Surrogate-model predictions

Compound, Symmetry, System, Functional, Remark, Result
silicon, -, N_i defect next to Pt substituting for Si, ML-predicted HSE06, -, pair binding energy at total charge 0 1.47 eV
fluorite-type CoSi2, -, vacancy-assisted Mn on Si sites (with V_Si), ML-estimated r2SCAN, -, long-range migration barrier 1.87 eV
diamond, -, Zr substituting C and migrating via a C vacancy in the -2 charge state, surrogate r2SCAN, -, migration barrier 9.13 eV
theta-Al2O3, C2/m, nearest-neighbor pair of a Li_i interstitial and strontium on the aluminum site, ML-estimated HSE06, shallow levels aren't counted, +2/+1 level below the conduction band minimum 6.24 eV
HfSiO4, I41/amd, Zr on Hf's site next to a vacancy of O, ML-predicted HSE06, shallow levels aren't counted, energy of the -3/-4 transition above the valence band top 7.23 eV
bixbyite In2O3, Ia-3, single Co interstitial as a nearest neighbour of the Ti_In substitutional defect, estimated HSE06, -, binding energy (positive if they attract) (between neutral defects) -0.24 eV
monoclinic HfO2, -, Mn_Hf substitution paired with N on the O site, surrogate HSE06, -, binding energy of the pair in charge state -3 -0.61 eV
zinc-blende SiGe, -, "interstitial F atom next to the In_Si substitutional defect, an ordered alloy", surrogate HSE06, -, binding energy (positive if they attract) (In_Si(-1) + F_i(+1) → In_Si–F_i(0)) 0.42 eV
anatase TiO2, I41/amd, Be_Ti-Mg_Ti complex, ML-predicted HSE06, shallow levels aren't counted, transition level below conduction band (0/-2) 2.3 eV
diamond-cubic Ge, -, C_Ge-Pd_Ge complex, ML-HSE06, shallow levels aren't counted, 0/-1 ionization level above the VBM 0.47 eV
AlN, -, complex of interstitial vanadium and a B dopant on an Al site, ML-predicted HSE06, -, "complex binding energy (B_Al× + vanadium_i• → (B_Al-vanadium_i)•, positive means attraction) 1.28 eV"
periclase (MgO), -, nearest-neighbour pair of S occupying one O site and one Mn atom in an interstitial position, surrogate HSE06, -, stabilization energy of the pair in S_O(0) + Mn_i(+3) → S_O–Mn_i(+3) 0.44 eV